The ML-estimated thermal conductivity of LiY<sub>0.8</sub>Lu<sub>0.2</sub>F<sub>4</sub> takes the value 3.73 W/(m K).
The ML-estimated fundamental gap of Li<sub>0.5</sub>Zn<sub>0.24</sub>Ge<sub>1.5</sub>Ga<sub>0.76</sub>N<sub>3</sub> takes the value 3.11 eV.
The ML-estimated index n of MgH<sub>2</sub>SeO<sub>5</sub> takes the value 1.6.
The ML-estimated characteristic Debye temperature of Cr<sub>0.85</sub>Ni<sub>0.15</sub>H<sub>2</sub> takes the value 947 K.
The ML-estimated bulk modulus of RbCdZn<sub>2</sub>F<sub>7</sub> takes the value 68 gigapascals.
The ML-estimated fundamental gap of Zn<sub>0.01</sub>In<sub>0.99</sub>As<sub>0.99</sub>S<sub>0.01</sub> takes the value 0.36 eV.
The ML-estimated fundamental gap of Ba<sub>2</sub>Nb<sub>6</sub>Se<sub>2</sub>O<sub>21</sub> takes the value 3.16 eV.
The ML-estimated characteristic Debye temperature of YSBi takes the value 220 K.